Machine-learning estimates for real and hypothetical materials.

[ML-r2SCAN+rVV10 with HSE06 band edges] film of Ni(001) on La2O3(0001): electron barrier = 1.9 eV
[ML-r2SCAN+rVV10 with HSE06 band edges] film of Sb(0001) on MgF2(101): electron barrier = 3.4 eV
[ML-r2SCAN+rVV10 with HSE06 band edges] film of CuZn(110) on AlF3(10−10): electron barrier = 2.4 eV
[ML-r2SCAN+rVV10 with HSE06 band edges] NiAl(110) on ZnF2(100) (rutile structure): electron barrier = 1.2 eV